Machine-learning estimates, not calculations

When cubic BaNbO$_{3}$(100) with a fcc gold(100) overlayer is calculated with estimated r2SCAN+rVV10, the work of separation W$_{sep}$ is 1.91 J m⁻².
We ran estimated r2SCAN+rVV10 on Pm-3m YbIn(111) on Fm-3m Li2S(111) (remark: this method failed a lab check: work of separation) and found that its work of separation W$_{sep}$ is 0.7 J m⁻².
When cubic PdCu$_{3}$(111) with a hexagonal magnesium diboride (10-11) overlayer is calculated with estimated r2SCAN+rVV10, the work of separation W$_{sep}$ is 3.1 J m⁻².
When monoclinic bismuth oxide (10-1) with a β′-TaRu(101) overlayer is calculated with estimated r2SCAN+rVV10 (remark: this method failed a lab check: work of separation), the work of separation W$_{sep}$ is 1.95 J m⁻².
We ran estimated r2SCAN+rVV10 on rhombohedral RbSmO$_{2}$(10-11) with an orthorhombic Sr$_{2}$PdO$_{3}$(001) overlayer and found that its work of separation W$_{sep}$ is 0.48 J m⁻².
We ran estimated r2SCAN+rVV10 on cubic K$_{2}$Pt(111) with a cubic strontium titanate (100) overlayer and found that its work of separation W$_{sep}$ is 0.66 J m⁻².
We ran estimated r2SCAN+rVV10 on P-62m Pt2Ge(10-10) on Fm-3m Ag(110) and found that its work of separation W$_{sep}$ is 2.41 J m⁻².
We ran estimated r2SCAN+rVV10 on orthorhombic MgTe$_{2}$O$_{5}$(001) with a MoSi2-type TaNi$_{2}$(001) overlayer (remark: this method failed a lab check: work of separation) and found that its work of separation W$_{sep}$ is 1.06 J m⁻².
We ran estimated r2SCAN+rVV10 on orthorhombic silicon disulfide (010) with a rhombohedral PdCoO$_{2}$(0001) overlayer (remark: this method failed a lab check: work of separation) and found that its work of separation W$_{sep}$ is 1.98 J m⁻².
We ran estimated r2SCAN+rVV10 on tetragonal CuAu(001) with a rhombohedral molybdenum diboride (10-11) overlayer and found that its work of separation W$_{sep}$ is 4.01 J m⁻².
When rhombohedral LaCuO$_{3}$(11-20) with a hexagonal molybdenum monocarbide (11-20) overlayer is calculated with estimated r2SCAN+rVV10, the work of separation W$_{sep}$ is 3.87 J m⁻².
We ran estimated r2SCAN+rVV10 on NaTl-type LiGa(111) with a cubic lanthanum(111) overlayer and found that its work of separation W$_{sep}$ is 1.48 J m⁻².
We ran estimated r2SCAN+rVV10 on tetragonal CuAu(001) with a Heusler Co$_{2}$FeGa(100) overlayer and found that its work of separation W$_{sep}$ is 4.52 J m⁻².
We ran estimated r2SCAN+rVV10 on orthorhombic Ba$_{3}$P$_{4}$(010) with a B2 VTc(100) overlayer (remark: this method failed a lab check: work of separation) and found that its work of separation W$_{sep}$ is 2.32 J m⁻².
We ran estimated r2SCAN+rVV10 on CsCl-type NdZn(100) with a fcc cobalt(111) overlayer and found that its work of separation W$_{sep}$ is 3.2 J m⁻².
We ran estimated r2SCAN+rVV10 on Fm-3m Cu(110) on Fd-3m YNi2(111) and found that its work of separation W$_{sep}$ is 3.3 J m⁻².
When orthorhombic dicalcium silicate (100) with a tetragonal niobium arsenide (001) overlayer is calculated with estimated r2SCAN+rVV10 (remark: this method failed a lab check: work of separation), the work of separation W$_{sep}$ is 1.54 J m⁻².
We ran estimated r2SCAN+rVV10 on hexagonal zinc(0001) with a hexagonal tantalum diboride (10-11) overlayer and found that its work of separation W$_{sep}$ is 1.77 J m⁻².
We ran estimated r2SCAN+rVV10 on rhombohedral Ba$_{3}$Nb$_{2}$O$_{8}$(0001) with a hexagonal lanthanum(0001) overlayer (remark: this method failed a lab check: work of separation) and found that its work of separation W$_{sep}$ is 0.74 J m⁻².
When rock-salt magnesium oxide (100) with a tetragonal lead tetrafluoride (001) overlayer is calculated with estimated r2SCAN+rVV10, the work of separation W$_{sep}$ is 1.1 J m⁻².
When CuZn(110) on N-ended Ti3AlN(111) (antiperovskite structure) is calculated with estimated r2SCAN+rVV10 (remark: this method has passed no lab check, and failed one on pairs that react), the work of separation W$_{sep}$ is 2.3 J m⁻².
When C15 HfMo$_{2}$(100) with a hexagonal pentatitanium trisilicide (0001) overlayer is calculated with estimated r2SCAN+rVV10, the work of separation W$_{sep}$ is 4.3 J m⁻².
We ran estimated r2SCAN+rVV10 on emplectite BiCuS$_{2}$(001) with a tetragonal zinc silicon arsenide (101) overlayer and found that its work of separation W$_{sep}$ is 0.37 J m⁻².
We ran estimated r2SCAN+rVV10 on cubic germanium(111) with a fcc aluminum(100) overlayer (remark: this method failed a lab check: work of separation) and found that its work of separation W$_{sep}$ is 1.91 J m⁻².